Machine-learning estimates, not calculations

Within ML-HSE06, interstitial K paired with a K atom at an interstitial site in quartz (SiO2) (space group P3221) is found to have a defect-pair binding energy for K_i(+1) + K_i(+1) → K_i–K_i(+2) of -0.95 eV.

Within ML-HSE06, a complex of palladium in place of one silicon atom and a chromium interstitial in Si-I is found to have a pair binding energy (Pd_Si(-1) + Cr_i(+1) → Pd_Si–Cr_i(0)) of 1.36 eV.

Within surrogate HSE06, an extra, interstitial F atom beside Ni in place of one Cd atom in zinc-blende CdTe is found to have a binding energy (positive if they attract) (Ni_Cd(0) + F_i(0) → Ni_Cd–F_i(0)) of 0.1 eV.

A single Cd atom replacing Ga paired with one Zn atom in place of a host Ga atom at nearest-neighbour distance in wurtzite GaN was studied in ML-predicted HSE06, where its binding energy (positive if they attract) (Cd_Ga(0) + Zn_Ga(0) → Cd_Ga–Zn_Ga(0)) equals 0.36 eV.

The P_O-Sn_Hf complex in HfO2 (space group Pca21) was studied in ML-HSE06, where its fixed-charge binding energy for P_O(+7) + Sn_Hf(0) → P_O–Sn_Hf(+7) equals 0.18 eV.

Within ML-estimated HSE06, the C_Al-Sr_Al pair in alpha-Al2O3 (space group R-3c) is found to have a pair binding energy (C_Al(-2) + Sr_Al(-1) → C_Al–Sr_Al(-3)) of 0.34 eV.

The La_In-Be_i pair in zinc-blende InP was studied in ML-predicted HSE06, where its neutral binding energy equals 0.21 eV.

Ta at a site normally held by La in the first coordination shell of a single Sn atom replacing La in hexagonal La2O3 was studied in ML-HSE06, where its binding energy in the neutral charge state equals 1.94 eV.

Within ML-estimated HSE06, a complex of a single Ta atom replacing Ge and Mn occupying one Ge site at nearest-neighbour separation in alpha-quartz GeO2 is found to have a neutral binding energy of 2.45 eV.

Cd on Al's site next to Ti on Al's site in wurtzite AlN was studied in estimated HSE06, where its binding energy for all-neutral constituents equals 3.35 eV.

Within ML-estimated HSE06, a Hf_In substitution next to a Zn_In substitution in In0.5Ga0.5As, with In and Ga in alternate (001) planes (the real alloy is mostly random) is found to have an equilibrium binding energy at the valence band's top of 0.26 eV.

Within ML-estimated HSE06, a Mo_Zr substitution next to interstitial Na in monoclinic ZrO2 is found to have a binding energy (positive if they attract) (between neutral defects) of 1.07 eV.